# Neural-network predictions for known or invented materials (not first-principles results)

Crystal, Space group, Case, Functional, ΔE for site exchange of a nearby atom pair [eV]
zirconium germanide Zr5Ge4, P63/mcm, "(Ge_Zr + Zr_Ge) defect complex, charge: 0", ML-r²SCAN, 4.6
Zr2BC, Pbam, "(Zr_B + B_Zr) defect complex, charge: 0", ML-r²SCAN, 6.5
KHAu, I4/mmm, "(Au_K + K_Au) defect complex, charge: 0", ML-r²SCAN, 2.9
barium lutetium tungsten oxide Ba3Lu2WO9, P-3m1, "(Ba_W + W_Ba) defect complex, charge: 0", ML-r²SCAN, 7.0
Be5Te3S2, C2/m, "(Be_Te + Te_Be) defect complex, charge: 0", ML-r²SCAN, 7.3
BeZnS2, R3m, "Be and Zn on each other's sites, charge: 0", ML-r²SCAN+rVV10, -0.1
LaY2Si2Ag5Sn, Immm, "(Ag_Sn + Sn_Ag) defect complex, charge: 0", ML-r²SCAN, 0.7
barium gallium nitride Ba3Ga3N5, P-1, "(Ba_N + N_Ba) defect complex, charge: 0", ML-r²SCAN, 5.6
Sc2O2Se, P63/mmc, "(O_Sc + Sc_O) defect complex, charge: 0", ML-r²SCAN, 10.4
Cs2BaSrF6, P21/c, "Ba and Sr on each other's sites, charge: 0", ML-r²SCAN, 0.3
yttrium beryllium germanide YBe6Ge6, Amm2, "(Be_Ge + Ge_Be) defect complex, charge: 0", ML-r²SCAN, 0.9
intermetallic Y3Ag4Zn2, Amm2, "(Y_Zn + Zn_Y) defect complex, charge: 0", ML-r²SCAN, 1.3